Estimates, from a fitted model

Columns: ML-estimated formation energy [eV atom⁻¹]; ML-estimated volume per atom [Å³]
Ge2Pb = 0.12 27.7
Ti$_{15}$Fe$_{14}$Ge$_{9}$C$_{6}$ = -0.61 12.61
V$_{0.8}$Sn$_{0.2}$H$_{2}$ = -0.13 7.81
CrH$_{4}$(NO)$_{2}$ = -0.74 9.49
Cs2Sr2PtCl10 = -2.0 30.7
LiNb$_{0.08}$N$_{0.92}$O$_{3}$ = -1.1 10.15
MgSeO4 = -1.7 12.03
YSc$_{2}$ = -0.13 27.4